Estimated by a model fitted to DFT

At the ML-r2SCAN+rVV10 level, Pm-3m ScPt(111) on F-43m InP(110) (remark: this method failed a lab check: work of separation) shows an interface separation energy of 1.9 J m-2. At the ML-r2SCAN+rVV10 level, cubic Cu3TaSe4(110) on a rhombohedral InF3(01-12) substrate shows an interface separation energy of 0.6 J m-2. According to ML-r2SCAN+rVV10, cubic PmPo(100) on a hexagonal BaAg5(10-10) substrate has an interface separation energy of 1.2 J m-2. At the ML-r2SCAN+rVV10 level, 3C-Ag(110) on a rhombohedral Al2O3(01-12) substrate (remark: this method failed a lab check: work of separation) shows an interface separation energy of 0.8 J m-2.